Estimated by a model fitted to DFT

According to ML-DFT-HSE06, a vanadium interstitial defect neighboring substitutional Al on the Ge site in alpha-quartz germanium dioxide has a binding energy (positive if they attract) (Fermi level at the conduction band's bottom) of 0.12 eV.

According to estimated HSE06, a nearest-neighbor pair of the Ga vacancy and a Li_Ga substitution in wurtzite GaN (P63mc) has a defect-pair binding energy for Li_Ga(-1) + v_Ga(+1) → Li_Ga–v_Ga(0) of 1.72 eV.

At the ML-estimated HSE06 level, the Si_N-Sn_Si complex in β-Si3N4 shows a neutral binding energy of 1.7 eV.

At the ML-estimated HSE06 level, a Na interstitial beside a Ti atom occupying a Hf site in HfO2 (Pca21) shows a binding energy evaluated at the host's own trapped hole's level of 0.15 eV.

At the ML-predicted HSE06 level, silver in place of one silicon atom next to an Y_Si substitution in α-quartz SiO2 (P3221) shows a complex binding energy for total charge -1 of 1.76 eV.

At the surrogate HSE06 level, tin on the carbon site beside substitutional fluorine on the carbon sublattice in C (Fd-3m) shows a fixed-charge binding energy (q = -1) of 4.83 eV.

At the ML-HSE06 level, the Cl_O-N_i pair in c-In2O3 shows a binding energy associated with Cl_O(+1) + N_i(+1) → Cl_O–N_i(+2) of -0.78 eV.

At the estimated HSE06 level, C on In's site next to Ti on In's site in CuAu-I ordered InGaAs2 (P-4m2) (an ordered alloy) shows a binding energy of the +2 complex of -0.19 eV.

According to ML-HSE, a complex of a nitrogen substitutional on germanium and a vanadium substitutional on silicon in zinc-blende Si0.5Ge0.5 (an ordered alloy) has a binding energy ((N_{Ge}-vanadium_{Si})× from N_{Ge}× + vanadium_{Si}×, isolated defects minus complex) of 1.24 eV.

According to ML-estimated HSE06, the complex formed by a boron-for-silicon substitution and vanadium in an interstitial position in 4H-SiC has a binding energy (positive if they attract) (B_Si(-1) + vanadium_i(+2) → B_Si–vanadium_i(+1)) of 2.36 eV.

At the ML-predicted HSE06 level, Al on Ga's site next to Mn on Ga's site in β-Ga2O3 shows a binding energy at E_F = mid-gap of 0.02 eV.

At the estimated HSE06 level, a complex of one In atom in place of a host Hf atom and Al occupying one Zr site at nearest-neighbour separation in HfZrO4 (Pc) (an ordered alloy) shows a binding energy (positive if they attract) (Al_Zr(-1) + In_Hf(-1) → Al_Zr–In_Hf(-2)) of 0.03 eV.